Te4Pb8Cl7F in Pnma, at 300 K by ML-r²SCAN+rVV10 => lattice thermal conductivity without isotope scattering 0.51 W/mK
GaSi₂O in P-3m1, trigonal, temperature: 300 by ML-r²SCAN+D4 => isotopically pure average lattice thermal conductivity at room temperature (r2SCAN, BTE) 24.4 W/mK
Ba₄GeSiS₈ in R3m, rhombohedral, temperature: 300 by ML-r²SCAN+rVV10 => isotopically pure average lattice thermal conductivity at room temperature (r2SCAN, BTE) 0.87 W/mK
Li₂CeInHg₄Te₈ in P2₁, monoclinic, at 300 K by ML-DFT (r2SCAN) => lattice thermal conductivity without isotope scattering 0.43 W/mK
AlSb2Se2Cl4 in P-1 by ML-r²SCAN+rVV10 => isotopically pure average lattice thermal conductivity at room temperature (r2SCAN, BTE) 0.76 W/mK
CaHf5NiTeO14 in Pnma, at 300 K by ML-DFT (r2SCAN) => lattice thermal conductivity without isotope scattering 2.54 W/mK
SrZnSi₂O₆ in C2/c, monoclinic by ML-DFT (r2SCAN) => isotopically pure average lattice thermal conductivity at room temperature (r2SCAN, BTE) 4.6 W/mK
Mg₃Te₂O₉ in P6₃/mmc, hexagonal, at 300 K by ML-DFT (r2SCAN) => lattice thermal conductivity without isotope scattering 10.7 W/mK
CaSc₂Zn₃F₁₄ (calcium scandium zinc fluoride) in P2₁, monoclinic, at 300 K by ML-DFT (r2SCAN) => lattice thermal conductivity without isotope scattering 1.60 W/mK
Ga₂ThO₄F₂ in Pnma, orthorhombic by ML-DFT (r2SCAN) => isotopically pure average lattice thermal conductivity at room temperature (r2SCAN, BTE) 4.2 W/mK
CdS2O7 in P-1, at 300 K by ML-DFT (r2SCAN) => lattice thermal conductivity without isotope scattering 0.83 W/mK
Sr5Fe6O14 in Pmma, temperature: 300 by ML-DFT (r2SCAN) => isotopically pure average lattice thermal conductivity at room temperature (r2SCAN, BTE) 2.22 W/mK
ditantalum pentoxide in C2/m, monoclinic, at 300 K by ML-DFT (r2SCAN) => lattice thermal conductivity without isotope scattering 10.5 W/mK
Ba2Al2O5 in Pbca by ML-DFT (r2SCAN) => isotopically pure average lattice thermal conductivity at room temperature (r2SCAN, BTE) 1.99 W/mK
NaZnTiO₃(OH) in P2₁2₁2₁, orthorhombic, at 300 K by ML-DFT (r2SCAN) => lattice thermal conductivity without isotope scattering 2.18 W/mK
Ag₂MgSiTe₃S in Cm, monoclinic, at 300 K by ML-DFT (r2SCAN) => lattice thermal conductivity without isotope scattering 0.84 W/mK
BeGa9Te7As3Se3 in P21 by ML-DFT (r2SCAN) => isotopically pure average lattice thermal conductivity at room temperature (r2SCAN, BTE) 5.9 W/mK
Sr9Si2GeO3 in C2221 by ML-r²SCAN+rVV10 => isotopically pure average lattice thermal conductivity at room temperature (r2SCAN, BTE) 1.11 W/mK
LiRbS in P4/nmm, temperature: 300 by ML-r²SCAN+rVV10 => isotopically pure average lattice thermal conductivity at room temperature (r2SCAN, BTE) 2.56 W/mK
K4Na8Mg2Cu4S9 in I41/a by ML-r²SCAN+rVV10 => isotopically pure average lattice thermal conductivity at room temperature (r2SCAN, BTE) 0.90 W/mK
ordered Ba₀.₅Ca₀.₅S in R-3m, rhombohedral, at 300 K by ML-r²SCAN+rVV10 => lattice thermal conductivity without isotope scattering 5.2 W/mK
Nb₂ZnP₂Rh₂O₁₄ in P2₁, monoclinic, at 300 K by ML-DFT (r2SCAN) => lattice thermal conductivity without isotope scattering 3.6 W/mK
bismuth antimonate in C2/c, monoclinic, at 300 K by ML-DFT (r2SCAN) => lattice thermal conductivity without isotope scattering 7.0 W/mK
Sc₃Ag₃Mo₂O₁₁ (scandium silver molybdenum oxide) in P1, triclinic by ML-DFT (r2SCAN) => isotopically pure average lattice thermal conductivity at room temperature (r2SCAN, BTE) 1.99 W/mK
H28C29N2 in P21, at 300 K by ML-DFT (r2SCAN) => lattice thermal conductivity without isotope scattering 1.41 W/mK
Cs₃CoI₅ (cesium cobalt iodide) in Pnma, orthorhombic, at 300 K by ML-r²SCAN+U+rVV10 => lattice thermal conductivity without isotope scattering 0.242 W/mK
CdAl₂GeP₄ in I-42m, tetragonal, temperature: 300 by ML-r²SCAN+rVV10 => isotopically pure average lattice thermal conductivity at room temperature (r2SCAN, BTE) 23.3 W/mK
Ag₂In₂SeS₃ in C2, monoclinic by ML-r²SCAN+rVV10 => isotopically pure average lattice thermal conductivity at room temperature (r2SCAN, BTE) 0.58 W/mK
K₄MgZnSiGeO₈ in Pc, monoclinic, at 300 K by ML-DFT (r2SCAN) => lattice thermal conductivity without isotope scattering 1.20 W/mK
Sr₄AlNbO₈ (strontium aluminum niobium oxide) in Cmmm, orthorhombic by ML-DFT (r2SCAN) => isotopically pure average lattice thermal conductivity at room temperature (r2SCAN, BTE) 5.9 W/mK
MgSc2O4 in P4122, at 300 K by ML-r²SCAN+U => lattice thermal conductivity without isotope scattering 18.3 W/mK
CaNb₂Se₃(AsSe₄)₂ in C2/c, monoclinic, at 300 K by ML-DFT (r2SCAN) => lattice thermal conductivity without isotope scattering 0.63 W/mK